{"compound": "orthorhombic Li3Al4TlSb5As", "space_group": "Imm2", "system": "Al_i, in the growth regime where the defect forms most readily", "method": "ML-r²SCAN+rVV10 with HSE06 band edges", "remark": "further charges may be stable", "formation energy with Fermi level in mid gap [eV]": 2.17}
{"compound": "HfO2", "space_group": "Pca21", "system": "Sc on Hf's site", "method": "an ML model of the study of a defect (r²SCAN, against HSE06's band edges, with one trapped carrier's self-interaction removed)", "remark": "further charges may be stable", "defect's formation energy in mid-gap, under the growth that favours it [eV]": -0.39}
{"compound": "Zn2SiO4", "space_group": "I-42d", "system": "Al on Zn's site, in the growth that favours it most", "method": "ML-r²SCAN with HSE06 band edges", "remark": "further charges may be stable", "formation energy with Fermi level in mid gap [eV]": -0.53}
{"compound": "triclinic Mo2Sb2O11", "space_group": "P-1", "system": "C_O, in the growth regime where the defect forms most readily", "method": "ML-r²SCAN with HSE06 band edges", "remark": "further charges may be stable", "formation energy with Fermi level in mid gap [eV]": 3.17}
{"compound": "orthorhombic Sr3AlAs3", "space_group": "Cmce", "system": "Si_Al, in the growth regime where the defect forms most readily", "method": "ML-r²SCAN+rVV10 with HSE06 band edges", "remark": "further charges may be stable", "formation energy with Fermi level in mid gap [eV]": 0.41}
{"compound": "monoclinic SrLaMgTaO6", "space_group": "Pc", "system": "Pr_La, in the growth regime where the defect forms most readily", "method": "ML-r²SCAN with HSE06 band edges", "remark": "further charges may be stable", "formation energy with Fermi level in mid gap [eV]": -0.02}
{"compound": "monoclinic Cs6NbSb3", "space_group": "P21/m", "system": "V_Nb, in the growth regime where the defect forms most readily", "method": "ML-r²SCAN+rVV10 with HSE06 band edges", "remark": "further charges may be stable", "formation energy with Fermi level in mid gap [eV]": 0.65}
{"compound": "orthorhombic Au2SnO3", "space_group": "P212121", "system": "La_Sn, in the growth regime where the defect forms most readily", "method": "ML-r²SCAN with HSE06 band edges", "remark": "further charges may be stable", "formation energy with Fermi level in mid gap [eV]": 1.89}
{"compound": "trigonal LiThBiTe", "space_group": "P-3m1", "system": "Te_Bi, in the growth regime where the defect forms most readily", "method": "ML-r²SCAN+rVV10 with HSE06 band edges", "remark": "further charges may be stable", "formation energy with Fermi level in mid gap [eV]": -0.03}
{"compound": "Mg2Si2As3P", "space_group": "C2", "system": "Ni on Mg's site, in the growth that favours it most", "method": "ML-r²SCAN with HSE06 band edges", "remark": "further charges may be stable", "formation energy with Fermi level in mid gap [eV]": 1.27}
{"compound": "orthorhombic Ag2GeTe2Se", "space_group": "Cmc21", "system": "C_i", "method": "an ML model of the study of a defect (r²SCAN+rVV10, against HSE06's band edges)", "remark": "further charges may be stable", "defect's formation energy in mid-gap, under the growth that favours it [eV]": 3.31}
{"compound": "monoclinic CaZrSiO5", "space_group": "C2/c", "system": "Si_Zr, in the growth regime where the defect forms most readily", "method": "ML-r²SCAN with HSE06 band edges", "remark": "further charges may be stable", "formation energy with Fermi level in mid gap [eV]": 1.34}
{"compound": "Pb2(BO3)I", "space_group": "P321", "system": "B vacancy, in the growth that favours it most", "method": "ML-r²SCAN with HSE06 band edges", "remark": "further charges may be stable", "formation energy with Fermi level in mid gap [eV]": 2.66}
{"compound": "monoclinic Zn3Al2S6", "space_group": "C2", "system": "P_S, in the growth regime where the defect forms most readily", "method": "ML-r²SCAN+rVV10 with HSE06 band edges", "remark": "further charges may be stable", "formation energy with Fermi level in mid gap [eV]": 0.85}
{"compound": "Li4CoFeS4", "space_group": "P3m1", "system": "Li vacancy, in the growth that favours it most", "method": "ML-r²SCAN+rVV10 with HSE06 band edges", "remark": "further charges may be stable", "formation energy with Fermi level in mid gap [eV]": 0.41}
{"compound": "tetragonal AgCd2GaS4", "space_group": "I-42m", "system": "C_Ag, in the growth regime where the defect forms most readily", "method": "ML-r²SCAN with HSE06 band edges", "remark": "further charges may be stable", "formation energy with Fermi level in mid gap [eV]": 3.48}
{"compound": "Sr3WO6", "space_group": "R-3", "system": "W on Sr's site, in the growth that favours it most", "method": "ML-r²SCAN with HSE06 band edges", "remark": "further charges may be stable", "formation energy with Fermi level in mid gap [eV]": -0.06}
{"compound": "monoclinic Na4P2S7", "space_group": "C2/c", "system": "V_S, in the growth regime where the defect forms most readily", "method": "ML-r²SCAN with HSE06 band edges", "remark": "further charges may be stable", "formation energy with Fermi level in mid gap [eV]": 1.01}
{"compound": "rhombohedral CaMgTi2O6", "space_group": "R3", "system": "Na_i", "method": "an ML model of the study of a defect (r²SCAN, against HSE06's band edges)", "remark": "further charges may be stable", "defect's formation energy in mid-gap, under the growth that favours it [eV]": 0.37}
{"compound": "orthorhombic AgAlTeSe", "space_group": "I212121", "system": "Mg_Al, in the growth regime where the defect forms most readily", "method": "ML-r²SCAN+rVV10 with HSE06 band edges", "remark": "further charges may be stable", "formation energy with Fermi level in mid gap [eV]": 0.51}
{"compound": "tetragonal MgGa2SiAs4", "space_group": "I-42m", "system": "Se_i, in the growth regime where the defect forms most readily", "method": "ML-r²SCAN with HSE06 band edges", "remark": "further charges may be stable", "formation energy with Fermi level in mid gap [eV]": 2.92}
{"compound": "orthorhombic SCuPdO3", "space_group": "P212121", "system": "F_S, in the growth regime where the defect forms most readily", "method": "ML-r²SCAN with HSE06 band edges", "remark": "further charges may be stable", "formation energy with Fermi level in mid gap [eV]": 2.45}
{"compound": "orthorhombic HgBeS2", "space_group": "Pna21", "system": "Na_Hg, in the growth regime where the defect forms most readily", "method": "ML-r²SCAN with HSE06 band edges", "remark": "further charges may be stable", "formation energy with Fermi level in mid gap [eV]": 0.24}
{"compound": "hexagonal yttrium orthoscandate (YScO3)", "space_group": "P63cm", "system": "Cl_O, in the growth regime where the defect forms most readily", "method": "ML-r²SCAN with HSE06 band edges", "remark": "further charges may be stable", "formation energy with Fermi level in mid gap [eV]": -0.17}
{"compound": "Ge2As2Se5", "space_group": "P-3m1", "system": "interstitial P", "method": "an ML model of the study of a defect (r²SCAN+rVV10, against HSE06's band edges)", "remark": "further charges may be stable", "defect's formation energy in mid-gap, under the growth that favours it [eV]": 0.96}
{"compound": "benitoite-type BaSnSi3O9", "system": "Nd_Ba, in the growth regime where the defect forms most readily", "method": "ML-r²SCAN with HSE06 band edges", "remark": "further charges may be stable", "formation energy with Fermi level in mid gap [eV]": 0.60}
{"compound": "PtO2", "space_group": "P-3m1", "system": "Er on Pt's site", "method": "an ML model of the study of a defect (r²SCAN+rVV10, against HSE06's band edges, with one trapped carrier's self-interaction removed)", "remark": "further charges may be stable", "defect's formation energy in mid-gap, under the growth that favours it [eV]": 2.36}
{"compound": "trigonal trisilicon tetranitride (Si3N4)", "space_group": "P31c", "system": "Fe_Si", "method": "an ML model of the study of a defect (r²SCAN, against HSE06's band edges, with one trapped carrier's self-interaction removed)", "remark": "further charges may be stable", "defect's formation energy in mid-gap, under the growth that favours it [eV]": 1.64}
{"compound": "trigonal LiSrAlSb2", "space_group": "P3m1", "system": "Sb_Sr, in the growth regime where the defect forms most readily", "method": "ML-r²SCAN+rVV10 with HSE06 band edges", "remark": "further charges may be stable", "formation energy with Fermi level in mid gap [eV]": 1.74}
{"compound": "monoclinic Ag4CaSi2Se7", "space_group": "Cc", "system": "V_Ca, in the growth regime where the defect forms most readily", "method": "ML-r²SCAN with HSE06 band edges", "remark": "further charges may be stable", "formation energy with Fermi level in mid gap [eV]": -0.26}
{"compound": "cubic ordered In0.875Ga0.125P", "space_group": "F-43m, #216", "system": "Er substitutional on In", "method": "an ML model of the study of a defect (r²SCAN+rVV10, against HSE06's band edges)", "remark": "further charges may be stable", "defect's formation energy in mid-gap, under the growth that favours it [eV]": 1.68}
{"compound": "orthorhombic strontium dihydride (SrH2)", "space_group": "Pnma", "system": "V_H, in the growth regime where the defect forms most readily", "method": "ML-r²SCAN with HSE06 band edges", "remark": "further charges may be stable", "formation energy with Fermi level in mid gap [eV]": -0.35}